Q: What does an ML model of a dielectric-dependent hybrid+SOC give for a β-Al1.25In0.25Ga0.5O3/β-(AlxGa1−x)2O3 (x = 0.625) heterostructure, coherently strained to (010)-oriented β-Al0.5In0.25Ga1.25O3 (remark: this method failed a lab check)?
A: The conduction band step from β-Al1.25In0.25Ga0.5O3 to β-Al1.25Ga0.75O3 is 0.5 eV.

Task: estimate the ML-DFT-r2SCAN result for a-ZrO2–La2O3 (88.3 mol% ZrO2, 11.7 mol% La2O3) (remark: a learned potential made the glass).
Answer: εs 24